ML estimates for materials that may not exist (not simulated directly).

crystal  space group  method  remark  result
amorphous Hf80Zn16Te4 oxide  -  ML-r2SCAN+rVV10  a learned potential made the glass  Young's modulus 137 GPa
Nb4V12FeCu3S32  I-4  ML-r2SCAN+rVV10  -  bulk modulus 69 GPa
Sb2Te3(0001) [R-3m] on top of LaBO3(100) [Pnma]  -  ML-r2SCAN+rVV10 with HSE06 band edges  -  valence offset (film less substrate) 2.38 eV
TiMn2Au5  #139  ML-DFT-r2SCAN  -  shear modulus 43.4 GPa